Surrogate-model predictions

At the ML-estimated r2SCAN+rVV10 level, P6/mmm hafnium diboride (11-20) grown on P4/nmm lanthanum fluorosulfide (101) (remark: this method failed a lab check: work of separation) shows a work of separation of 1.73 J/m².

According to ML-estimated r2SCAN+rVV10, Pnma platinum silicide (101) grown on Ibam Ba2ZnSb2(011) (remark: this method failed a lab check: work of separation) has a work of separation of 1.8 J/m².